Machine-learning estimates, not calculations

Compound	Space group	System	Theory	Migration barrier [eV]
TiN (titanium nitride)	-	vacancy-mediated silicon diffusion on the nitrogen sublattice	estimated DFT-r2SCAN	4.56
Si	Fd-3m	As migration by the interstitial mechanism, diamond-cubic, charge +3	estimated DFT-HSE06	1.4
SiC (silicon carbide)	P63mc	vacancy-mediated magnesium diffusion on the carbon sublattice, 4H, q=-4	ML-estimated DFT-r2SCAN	4.17
HfO2 (hafnia)	Pca21	yttrium hopping between interstitial positions, polar orthorhombic, q=+3	surrogate DFT-r2SCAN	2.51
Cu2O (copper(I) oxide)	Pn-3m	carbon hopping between interstitial positions, cuprite, q=+4	surrogate DFT-r2SCAN	1.06
InP (indium phosphide)	-	selenium hopping between interstitial positions, q=+2	estimated DFT-HSE06	1.38
ZnO (zinc oxide)	-	palladium hopping between interstitial positions, q=+3	estimated DFT-r2SCAN	0.9
GeO2 (germania)	P3121	selenium hopping between interstitial positions, α-quartz, q=+1	estimated DFT-r2SCAN	0.82
YOF (yttrium oxyfluoride)	R-3m	sodium hopping between interstitial positions, rhombohedral, q=+1	ML-estimated DFT-HSE06	1.92
BN (boron nitride)	F-43m	gold hopping between interstitial positions, zinc-blende, q=+1	surrogate DFT-HSE06	1.68
Ru (ruthenium)	-	vacancy-mediated tellurium diffusion on the ruthenium sublattice	estimated DFT-r2SCAN	2.43
GaP (gallium phosphide)	-	vacancy-mediated silicon diffusion on the gallium sublattice, q=-2	estimated DFT-HSE06	2.69
HfSiO4 (hafnium silicate)	I41/amd	gold hopping between interstitial positions, zircon-type, q=0	ML-estimated DFT-r2SCAN	0.25
ZnTe	F-43m	La migration by the vacancy mechanism, zinc-blende, on Zn's site, paired with a vacancy of Zn, charge -1	ML-estimated DFT-r2SCAN	1.67
GaSb (gallium antimonide)	-	tin hopping between interstitial positions, q=0	ML-estimated DFT-r2SCAN	0.8
Y3Al5O12 (YAG)	Ia-3d	vacancy-mediated tellurium diffusion on the oxygen sublattice, garnet, q=0	estimated DFT-r2SCAN	4
CdTe (cadmium telluride)	-	ruthenium hopping between interstitial positions, q=+1	surrogate DFT-r2SCAN	0.57
In2O3	Ia-3	Mn migration by the interstitial mechanism, bixbyite, charge +4	ML-estimated DFT-HSE06	1.39
ZrO2 (zirconium dioxide)	P42/nmc	tungsten hopping between interstitial positions, tetragonal, q=+3	surrogate DFT-HSE06	2.3
YF3 (yttrium fluoride)	Pnma	vacancy-mediated oxygen diffusion on the fluorine sublattice, orthorhombic, q=-2	ML-predicted DFT-r2SCAN	1.45
La2O3 (lanthana)	P-3m1	carbon hopping between interstitial positions, hexagonal, q=0	ML-estimated DFT-r2SCAN	1.63
SiO2 (silica)	P3221	palladium hopping between interstitial positions, α-quartz, q=+2	ML-estimated DFT-r2SCAN	0.51
AlN (aluminum nitride)	-	vacancy-mediated sodium diffusion on the aluminum sublattice, q=-5	ML-estimated DFT-r2SCAN	2.55
Al2O3 (aluminum oxide)	C2/m	arsenic hopping between interstitial positions, θ-phase, q=+3	ML-DFT-r2SCAN	1.18